a CaSc₇Ag₂Si₆As₄(112̄6) slab [R3m] was studied in ML-r²SCAN, where its specific surface energy equals 1.09 J/m2.
Within ML-r²SCAN, the ZrO₂/largely disordered LuTi interface (remark: a learned potential made the glass) is found to have a W_sep (unrelaxed) of 5.19 J/m2.
non-crystalline Co₆₅N₃₅ (density 2.094 g/cm³) was studied in ML-r²SCAN+rVV10 (remark: a learned potential made the glass), where its Young's modulus of elasticity equals 148 GPa.
Ru₃C₃O₁₀F [P2₁/c] was studied in ML-r²SCAN, where its average electron effective mass equals 10.5 m₀.